Compound & Space group & Method & Result \\
\hline
Be3Mn4Ge3O12Se & P-43n & ML-r²SCAN+U+rVV10 and HSE06 & electronic permittivity 3.2 \\
KNdSiS4 & P21 & ML-r2SCAN & electronic permittivity by r2SCAN 4.4 \\
LiBaVO4 & Pnma & ML-HSE06 & electronic permittivity 3.3 \\
InSbSe3 & Cmc21 & ML-r2SCAN & electronic permittivity by r2SCAN 12 \\